Machine-learning estimates, not calculations

ML-DFT-r2SCAN run on α-quartz germanium dioxide, migration of the W interstitial, net charge 0 finished: migration barrier = 1.46 eV
ML-predicted DFT-HSE06 run on zinc-blende ZnS, migration of the Ge interstitial, doubly negative finished: migration barrier = 1.09 eV
estimated DFT-r2SCAN run on zircon-type hafnium silicate, migration of the W interstitial, singly positive finished: migration barrier = 1.19 eV
ML-DFT-HSE06 run on tetragonal strontium titanate, migration of the Ga interstitial, singly positive finished: migration barrier = 0.94 eV